{"formula": "MnAuGe", "sg": "F-43m", "xc": "ML-DFT (r2SCAN)", "interband ε2 (3 eV)": 14.0}
{"formula": "La3InGaSi2", "sg": "No. 44", "xc": "ML-DFT (r2SCAN)", "interband ε2 (3 eV)": 13.6}
{"formula": "SrLa3Pt12", "sg": "No. 123", "xc": "ML-DFT (r2SCAN)", "interband ε2 (3 eV)": 17.2}
{"formula": "SrZr2Cu2P", "sg": "No. 123", "xc": "ML-DFT (r2SCAN)", "interband ε2 (3 eV)": 11.2}
{"formula": "Fe6IrGa", "sg": "No. 166", "xc": "ML-DFT (r2SCAN)", "interband ε2 (3 eV)": 14.0}
{"formula": "Pr3NiAu2Zn3", "sg": "I4/m", "xc": "ML-DFT (r2SCAN)", "interband ε2 (3 eV)": 10.1}
{"formula": "MgGaPd2", "sg": "I-4m2", "xc": "ML-DFT (r2SCAN)", "interband ε2 (3 eV)": 8.8}
{"formula": "Ni3Co4Ge2", "sg": "Amm2", "xc": "ML-DFT (r2SCAN)", "interband ε2 (3 eV)": 11.8}